Properties predicted by machine learning

Calculations on the Pr2O3/1L WSe2 interface with ML-r2SCAN with hybrid band edges (remark: a learned potential made the glass; this method failed a lab check; 4f levels left out) yield a conduction-band offset ΔEc (Pr2O3 relative to WSe2) of 2.82 eV.
With ML-r2SCAN with hybrid band edges, we obtain for the Sr0.6Hf0.4O1.4/1L MoS2 interface (remark: a learned potential made the glass; this method failed a lab check) a conduction-band offset ΔEc (Sr0.6Hf0.4O1.4 relative to MoS2) of 3.50 eV.
With ML-r2SCAN with hybrid band edges, we obtain for amorphous Ta2O5 on InGaP2 (remark: a learned potential made the glass; this method failed a lab check) a conduction-band offset ΔEc (Ta2O5 relative to InGaP2) of 1.17 eV.
Calculations on the Al0.9Er0.1O1.5/1L MoS2 interface with ML-r2SCAN with hybrid band edges (remark: a learned potential made the glass; this method failed a lab check; 4f levels left out) yield a conduction-band offset ΔEc (Al0.9Er0.1O1.5 relative to MoS2) of 2.39 eV.